Machine-learning estimates, not calculations

ML-predicted r2SCAN+rVV10 gives SrZn$_{2}$As$_{2}$(10-11)/rhombohedral GeTe(11-20) a work of separation of 0.49 J/m².
ML-predicted r2SCAN+rVV10 predicts that TaTe$_{4}$(100)/Zr$_{3}$AlN(021) has a work of separation of 1.85 J/m².
ML-predicted r2SCAN+rVV10 gives trigonal GeO$_{2}$(10-10)/SiS$_{2}$(100) a work of separation of 0.75 J/m².
ML-predicted r2SCAN+rVV10 predicts that MgWO$_{4}$(010)/KrF$_{2}$(101) has a work of separation of 0.39 J/m².
ML-predicted r2SCAN+rVV10 gives P4/mmm NbIr(101) on F-43m ZnTe(111)A (remark: this method failed a lab check: work of separation) a work of separation of 1.68 J/m².
ML-predicted r2SCAN+rVV10 gives WC(11-20)/SrPd$_{2}$(110) a work of separation of 3.1 J/m².
ML-predicted r2SCAN+rVV10 predicts that P4/mmm MnPt(110) on Pmmn CuTe(001) has a work of separation of 1.29 J/m².
ML-predicted r2SCAN+rVV10 gives GeS(001)/YN(100) a work of separation of 0.59 J/m².
ML-predicted r2SCAN+rVV10 gives BaZnOS(011)/Sr$_{2}$NI(0001) a work of separation of 0.64 J/m².
ML-predicted r2SCAN+rVV10 gives GaP(111)B/hexagonal BN(0001) a work of separation of 0.37 J/m².
ML-predicted r2SCAN+rVV10 gives PdCu$_{3}$(100)/cubic ZrO$_{2}$(111) (remark: this method failed a lab check: work of separation) a work of separation of 1.13 J/m².
ML-predicted r2SCAN+rVV10 predicts that Pnma CaZrO3(001) on P21/c Ca3WO6(10-1) has a work of separation of 2.41 J/m².
ML-predicted r2SCAN+rVV10 predicts that ScAs(100)/BaWO$_{4}$(112) (remark: this method failed a lab check: work of separation) has a work of separation of 0.82 J/m².
ML-predicted r2SCAN+rVV10 gives NbIr(100)/Si(100) (remark: this method failed a lab check: work of separation) a work of separation of 4.33 J/m².
ML-predicted r2SCAN+rVV10 predicts that Sr(111) on TaC(110) (rock salt structure) (remark: this method has passed no lab check, and failed one on pairs that react) has a work of separation of 2.77 J/m².
ML-predicted r2SCAN+rVV10 predicts that tetragonal BaTiO$_{3}$(110)/Ba$_{3}$V$_{2}$O$_{8}$(01-12) has a work of separation of 1.18 J/m².